Estimates for ideal, clean interfaces

At the ML-r2SCAN+rVV10 level, the monoclinic MoO2(010)/CaF2-type NiSi2(110) interface shows a work of interfacial separation of 1.41 J m-2.

At the ML-r2SCAN+rVV10 level, P63/mmc Dy(0001) on Cmcm Hf3AlN(021) shows a work of interfacial separation of 3.06 J m-2.

According to ML-r2SCAN+rVV10, the cubic SrTl(100)/GdFeO3-type SrRuO3(010) interface has a work of interfacial separation of 4.13 J m-2.

At the ML-r2SCAN+rVV10 level, the cubic NiMnSb(110)/cubic BAs(110) interface (remark: this method failed a lab check: work of separation) shows a work of interfacial separation of 1.62 J m-2.

According to ML-r2SCAN+rVV10, Fm-3m KBr(100) on Pnma GeSe(100) has a work of interfacial separation of 0.28 J m-2.

At the ML-r2SCAN+rVV10 level, the orthorhombic Pd2B(010)/orthorhombic Cu3Ge(100) interface shows a work of interfacial separation of 2.45 J m-2.

At the ML-r2SCAN+rVV10 level, the cubic BP(110)/cubic PbSe(100) interface shows a work of interfacial separation of 0.52 J m-2.

According to ML-r2SCAN+rVV10, the hexagonal Mg(10-10)/tetragonal CuAu(001) interface has a work of interfacial separation of 2.65 J m-2.